Estimates from a network trained on simulations for known or invented materials (not simulated directly):

1. melt-quenched amorphous Al-Ge-Si-O (cation ratio Al:Ge:Si = 46:31:23): ML-r²SCAN+rVV10 (remark: a learned potential made the glass) ΔE_f -2.62 eV/atom
2. melt-quenched amorphous Ge-Te-Se-In (34 at.% Te, 17 at.% Se and 11 at.% In, balance Ge): ML-r²SCAN+rVV10 (remark: a learned potential made the glass) ΔE_f -0.09 eV/atom
3. melt-quenched amorphous Si24.1Ca18.9O36.4N20.5: ML-r²SCAN+rVV10 (remark: a learned potential made the glass) ΔE_f -2.50 eV/atom
4. amorphous Si94Ca6 oxide: ML-r²SCAN+rVV10 (remark: a learned potential made the glass) ΔE_f -2.99 eV/atom
5. amorphous Ge39Si35Ir26 oxide: ML-r²SCAN+rVV10 (remark: a learned potential made the glass) ΔE_f -2.15 eV/atom
6. a-Fe-Co-P (35 at.% Co and 13 at.% P, balance Fe): ML-r²SCAN (remark: a learned potential made the glass) ΔE_f -0.05 eV/atom
7. amorphous Sb65Zn31Mg4 oxide: ML-r²SCAN+rVV10 (remark: a learned potential made the glass) ΔE_f -1.59 eV/atom
8. a-Ni-C-Y (10 at.% C and 8 at.% Y, balance Ni): ML-r²SCAN (remark: a learned potential made the glass) ΔE_f 0.02 eV/atom